Machine-learning estimates, not calculations

A-type La2O3, complex of As on the La site and interstitial O by surrogate HSE06 (remark: shallow levels aren't counted) → +4/+2 ionization level above the VBM 0.69 eV
quartz (SiO2) in P3221, interstitial H next to interstitial Na by estimated HSE06 (remark: shallow levels aren't counted) → distance of the +2/0 level below the conduction band 4.1 eV
HfO2 in Pca21, interstitial In atoms in the +3 charge state, polar orthorhombic by estimated r2SCAN → kinetic barrier to long-range diffusion 2.06 eV
bulk 2H-MoS2, B_Mo-C_S pair by surrogate HSE06 → binding energy (Fermi level at the conduction band's bottom) -0.42 eV
AlN in P63mc, Si hopping via vacancies, wurtzite, on N's site, paired with a vacancy of N, charge 0 by ML-estimated HSE06 → long-range migration barrier 5.13 eV
diamond cubic Si in Fd-3m, interstitial Be next to interstitial vanadium (V, which isn't a vacancy) by ML-predicted HSE06 → binding energy (positive if they attract) (Be_i(0) + vanadium_i(+1) → Be_i–vanadium_i(+1)) 1.14 eV
α-SnO in P4/nmm, interstitial Co next to interstitial vanadium (V, which isn't a vacancy) by ML-predicted HSE → pairing energy for neutral defects (energy cost of separating the pair) 0.22 eV
fluorite CaF2, Mo_Ca-V_Ca complex by ML-HSE06 → binding energy (positive if they attract) (Mo_Ca(0) + v_Ca(-2) → Mo_Ca–v_Ca(-2)) 0.08 eV
4H-SiC, first-neighbour pair formed by Li substituting for Si and a single B atom replacing C by ML-predicted HSE06 → binding energy (positive if they attract) (B_C(0) + Li_Si(0) → B_C–Li_Si(0)) 1.86 eV
rock-salt MgO, complex of Ge in place of one Mg atom and Sc at a Mg site by ML-predicted HSE06 (remark: shallow levels aren't counted) → transition level above valence band (+1/-1) 5.53 eV
beta-Si3N4, single In atom replacing Si as a nearest neighbour of the B_Si substitutional defect by ML-predicted HSE06 → binding energy of the -2 complex -0.38 eV
HfZrO4 in Pc, S occupying one O site in the first coordination shell of the N_O substitutional defect, an ordered alloy by ML-estimated HSE06 → binding energy of the complex formed via N_O(-1) + S_O(0) → N_O–S_O(-1) 0.11 eV
Al2O3 in R-3c, O-site As with an adjacent O vacancy [-1], corundum by estimated HSE06 → migration energy 4.86 eV
wurtzite GaN, Ca_Ga-Ge_Ga pair by estimated HSE06 → binding energy in the neutral charge state 3.27 eV
ZnS, Hf_Zn bound to a nearest-neighbour Zn vacancy, q = -2, zinc-blende by surrogate r2SCAN → migration enthalpy 1.74 eV
SiGe, ordered as zinc blende (the real alloy is random), nearest-neighbor pair of interstitial O and an extra, interstitial Mn atom by ML-HSE06 → charge-conserving binding energy for Mn_i(+1) + O_i(0) → Mn_i–O_i(+1) 0.62 eV
beta-Ga2O3, complex of a Cl_O substitution and a Co atom at an interstitial site by ML-HSE06 (remark: shallow levels aren't counted) → position of the +3/+2 level above the VBM 2.09 eV
Ge, Cl_Ge bound to a nearest-neighbour Ge vacancy with charge +1, diamond-cubic by ML-predicted r2SCAN → long-range migration barrier 1.73 eV
zinc-blende BAs, S_As substitutional defect as a nearest neighbour of a single Cu atom replacing B by ML-HSE06 (remark: shallow levels aren't counted) → 0/-1 level, VBM-referenced 0.68 eV
CdTe in F-43m, O_Te bound to a nearest-neighbour Te vacancy, q = 0, zinc-blende by ML-estimated r2SCAN → kinetic barrier to long-range diffusion 1.63 eV
bulk hexagonal BN, lithium atom occupying a boron site next to a vacancy on the boron site by ML-estimated HSE06 (remark: shallow levels aren't counted) → transition level above valence band (0/-1) 2.02 eV
rutile GeO2, Li at an interstitial site with Li on the Ge sublattice as its nearest neighbour by surrogate HSE06 → binding energy when E_F lies at mid-gap 2.16 eV
wurtzite BeO, complex of the F_i defect and the P-on-O substitution at nearest-neighbour separation by surrogate HSE06 → binding energy (attraction positive) for P_O(+1) + F_i(+1) → P_O–F_i(+2) 4.4 eV
rhombohedral LaAlO3, As_La-K_Al complex by ML-estimated HSE06 → binding energy at E_F = the valence band's top 0.91 eV
Si2N2O in Cmc21, Mo_int in charge state +3, orthorhombic by ML-predicted r2SCAN → migration energy 0.95 eV
rutile SnO2, nearest-neighbour pair of a single S atom replacing O and Sb at a site normally held by Sn by ML-estimated HSE06 → binding energy with pair and constituents neutral 0.01 eV
zinc-blende GaAs in F-43m, nearest-neighbour pair of O occupying one As site and the Li interstitial by ML-estimated HSE06 → pair binding energy (O_As(+1) + Li_i(+1) → O_As–Li_i(+2)) -0.14 eV
C in Fd-3m, Zr(i), q = +1, diamond-cubic by ML-HSE06 → diffusion barrier 2.38 eV